Formula & Symmetry & System & Theory & Remark & Result \\
\hline
amorphous In0.7Ti0.3O1.65 on monolayer WSe2 & - & - & ML-r2SCAN with hybrid band edges & a learned potential made the glass; this method failed a lab check & electron barrier -0.79 eV \\
MgSc$_{2}$O$_{4}$ & Fd$\bar{3}$m & V$_{\mathrm{O}}^{0}$, O-rich & ML-r2SCAN & - & formation energy 7.14 eV \\
68.7In$_{2}$O$_{3}$·26.1SiO$_{2}$·5.2Ta$_{2}$O$_{5}$ glass & - & - & ML-r2SCAN+rVV10 & a learned potential made the glass & density 6.37 g/cm³ \\
Ba$_{2}$CuPaS$_{5}$ & Cmc2$_{1}$ & at 300 K & ML-r2SCAN+rVV10 & - & isotopically pure lattice thermal conductivity 1.96 W/(m K) \\
AlAsO4 & P2/c & temperature: 300 & ML-r2SCAN & - & mean lattice thermal conductivity with one isotope of each element at 300 K by the Boltzmann equation in r2SCAN 26.9 W/(m K) \\
(10$\bar{2}$) Hf$_{4}$NiIrRu$_{2}$ surface & P2$_{1}$/m & - & ML-r2SCAN & - & work function 3.94 eV \\
Pd$_{5}$In$_{3}$/InAlAs$_{2}$ (001) contact & - & - & ML-r2SCAN with HSE06 band edges & this method failed a lab check & electron barrier 0.64 eV \\
PbS & Fm-3m & Cl on S's site & ML-HSE06 & further charges may be stable & transition level above valence band (+1/0) 0.80 eV \\
BiMgScSe$_{4}$ & Cc & - & ML-r2SCAN+rVV10 & - & bulk modulus 50.4 GPa \\
Co$_{2}$Pt$_{5}$ & P6$_{3}$/mmc & - & ML-r2SCAN & - & plasma frequency 5.04 eV \\
monoclinic CaTiSiO$_{5}$ (100) with an AuCu3-type TmIn$_{3}$ (100) overlayer & - & - & ML-r2SCAN+rVV10 with HSE06 band edges & this method failed a lab check; 4f levels left out & electron barrier 0.35 eV \\
Cu (100)/single-layer MoS$_{2}$ junction & - & - & ML-r2SCAN+rVV10 & - & unrelaxed work of separation 1.12 J/m² \\
72.5HfO$_{2}$·9.9La$_{2}$O$_{3}$·17.6ZrO$_{2}$ glass & - & - & ML-r2SCAN+rVV10 & a learned potential made the glass & density 8.20 g/cm³ \\
a-Fe$_{0.7}$Ti$_{0.3}$O$_{1.65}$/Ge$_{7}$Sn & - & - & ML-r2SCAN with hybrid band edges & a learned potential made the glass; this method failed a lab check & electron barrier 1.76 eV \\
amorphous Ga83Ba17 oxide & - & - & ML-r2SCAN+rVV10 & a learned potential made the glass & density 5.14 g/cm³ \\
trigonal CaSb$_{2}$O$_{6}$ (10$\bar{1}$2) with a cubic ThN (111) overlayer & - & - & ML-r2SCAN+rVV10 with HSE06 band edges & this method failed a lab check & electron barrier 0.22 eV \\
Ta2Se3O14 & P21/c & - & ML-HSE06 & - & predicted band gap 5.07 eV \\
K$_{5}$SrTaP$_{4}$ & Cc & - & ML-r2SCAN+rVV10, quasi-harmonic to first order & - & mean linear thermal expansion at 300 K by r2SCAN 20.5 10⁻⁶/K \\
LaBi(BO$_{3}$)$_{2}$ & R$\bar{3}$ & - & ML-r2SCAN & - & static dielectric constant 24.4 \\
TiNi$_{2}$Ru & P4/mmm & V$_{\mathrm{Ti}}^{0}$, Ti-rich & ML-r2SCAN & - & formation energy 4.25 eV \\
Si$_{0.59}$Ba$_{0.18}$Hf$_{0.13}$La$_{0.1}$O$_{1.159}$N$_{0.407}$ glass & - & - & ML-r2SCAN with HSE06's shift & a learned potential made the glass; this method failed a lab check & predicted Tauc gap 4.63 eV \\
Ba$_{2}$Au$_{6}$Sn & C2/m & - & ML-r2SCAN & - & formation energy -0.57 eV per atom \\
(102) Rh$_{2}$BeAl surface & P4/mmm & - & ML-r2SCAN & - & surface energy 2.42 J/m² \\
BaGaSbS$_{4}$ & P2$_{1}$/m & - & ML-r2SCAN+rVV10 & - & shear modulus 11.8 GPa \\